ML-r²SCAN+rVV10 predicts that Li₂Zr₃Cu₂Ge₃Te₁₄ [Cmc2₁] (remark: without LO-TO splitting) has a highest optical phonon frequency at Γ of 320 1/cm. ML-r²SCAN predicts that RbAs₄O₆(N₃) [P6/mmm] (remark: without LO-TO splitting) has a highest optical phonon frequency at Γ of 1938 1/cm. ML-r²SCAN predicts that Ti2Ta2O9 [P2/m] (remark: without LO-TO splitting) has a highest optical phonon frequency at Γ of 925 1/cm. ML-r²SCAN+U gives CrTiSbO6 [P42nm] (remark: without LO-TO splitting) a highest optical phonon frequency at Γ of 800 1/cm.